ML estimates for real and hypothetical materials (not first-principles results)

Na4Mg3CaH12 (space group P2_1/c, No. 14) by ML-r2SCAN meta-GGA -> estimated bandgap energy 3.7 eV
Sc2Ni3N4 (space group Cmce) by ML-r2SCAN meta-GGA -> estimated bandgap energy 0.0 eV
Hg2Cd3Se5 (space group P3m1, No. 156) by ML-r2SCAN meta-GGA -> estimated bandgap energy 0.1 eV
H22C17N6O9 (space group Pm, No. 6) by ML-r2SCAN+rVV10 -> estimated bandgap energy 2.1 eV
Zr6Sc6Cu2CN (space group C2/c, No. 15) by ML-r2SCAN meta-GGA -> estimated bandgap energy 0.0 eV
ZnCr2SeS3O12 (space group C2/c) by ML-r2SCAN+U -> estimated bandgap energy 1.5 eV
Mg2PtO4 (space group Pbam, No. 55) by ML-r2SCAN meta-GGA -> estimated bandgap energy 2.0 eV
Cr5Ge (space group P-3m1, No. 164) by ML-r2SCAN meta-GGA -> estimated bandgap energy 0.0 eV
RbTa6BiS3O3 (space group Cmmm) by ML-r2SCAN+rVV10 -> estimated bandgap energy 0.0 eV
TmTaO4 (thulium tantalate) (space group C2/m, No. 12) by ML-r2SCAN meta-GGA (remark: 4f levels left out) -> estimated bandgap energy 4.5 eV
AuSn5Fe (space group R-3m, No. 166) by ML-r2SCAN meta-GGA -> estimated bandgap energy 0.0 eV
Y8Sc (space group I4/mmm, No. 139) by ML-r2SCAN meta-GGA -> estimated bandgap energy 0.0 eV
Sc3TaOs4 (space group Im-3m, No. 229) by ML-r2SCAN meta-GGA -> estimated bandgap energy 0.0 eV
Ni4GeB (space group C2/c) by ML-r2SCAN meta-GGA -> estimated bandgap energy 0.0 eV
GaTi3O8 (space group Immm, No. 71) by ML-r2SCAN meta-GGA -> estimated bandgap energy 0.0 eV
YAu4P2F (space group C2/m, No. 12) by ML-r2SCAN+rVV10 -> estimated bandgap energy 0.0 eV